ML-r2SCAN+rVV10 predicts that a film of Zr2Se(010) (Pnnm) on Ta2N(10-10) (P-31m) (remark: this method failed a lab check) has a work of separation of 3.67 J/m².
ML-r2SCAN+rVV10 gives a film of SrIn2P2(0001) (P63/mmc) on CsCl(110) (Pm-3m) (remark: this method failed a lab check) a work of separation of 0.42 J/m².